Machine-learning estimates, not calculations

baddeleyite-type hafnium(IV) oxide, O–Ba defect pair (O(i)–Ba(Hf)) | surrogate HSE06 (remark: shallow levels aren't counted) | (0/2−) CTL above the VBM 1.88 eV
rhombohedral lanthanum aluminium oxide (R-3c, rhombohedral), Li–In defect pair (Li(La)–In(La)) | estimated HSE06 (remark: shallow levels aren't counted) | (2+/+) CTL above the VBM 0.15 eV
molybdenite (moly disulfide) (P63/mmc, hexagonal), Na–C defect pair (Na(Mo)–C(S)) | estimated HSE06 (remark: shallow levels aren't counted) | (0/−) CTL above the VBM 0.52 eV
3C-carborundum, Co–Lu defect pair (Co(i)–Lu(Si)) | surrogate HSE06 (remark: shallow levels aren't counted) | (2+/+) CTL above the VBM 0.03 eV
hexagonal BN, Zn atom occupying a B lattice site next to a Ca atom occupying a B lattice site | ML-estimated HSE06 (remark: shallow levels aren't counted) | (−/2−) CTL above the VBM 3.51 eV
β-Si3N4 (P63/m), As on Si's site next to Zr on Si's site | ML-predicted HSE06 (remark: shallow levels aren't counted) | (2−/3−) CTL above the VBM 5.11 eV
wurtzite gallium mononitride, C–Si defect pair (C(i)–Si(Ga)) | estimated HSE06 (remark: shallow levels aren't counted) | (3+/2+) CTL above the VBM 0.56 eV
monoclinic gallium sesquioxide, vanadium interstitial defect complexed with a Mn interstitial defect | ML-HSE06 (remark: shallow levels aren't counted) | (2+/+) CTL above the VBM 3.31 eV
α-aluminum(III) oxide, Nb–Hf defect pair (Nb(Al)–Hf(Al)) | estimated HSE06 (remark: shallow levels aren't counted) | (−/2−) CTL above the VBM 7.49 eV
Cu2O (Pn-3m), Ca on Cu's site next to interstitial C | ML-predicted HSE06 (remark: shallow levels aren't counted) | (2+/+) CTL above the VBM 0.11 eV
2H-tungsten(IV) selenide, C–Re defect pair (C(i)–Re(W)) | estimated HSE06 (remark: shallow levels aren't counted) | (+/0) CTL above the VBM 0.94 eV
A-type lanthanum sesquioxide, Cl–Mg defect pair (Cl(i)–Mg(La)) | ML-predicted HSE06 (remark: shallow levels aren't counted) | (0/−) CTL above the VBM 2.7 eV
low quartz (silicon(IV) oxide), P–C defect pair (P(O)–C(O)) | ML-HSE06 (remark: shallow levels aren't counted) | (+/0) CTL above the VBM 3.53 eV
B4 zinc monoxide, C–Ca defect pair (C(i)–Ca(Zn)) | ML-estimated HSE06 (remark: shallow levels aren't counted) | (2+/+) CTL above the VBM 1.08 eV
CaF2 (calcium difluoride) (Fm-3m, cubic), O–K defect pair (O(i)–K(Ca)) | ML-HSE06 (remark: shallow levels aren't counted) | (+/0) CTL above the VBM 1.25 eV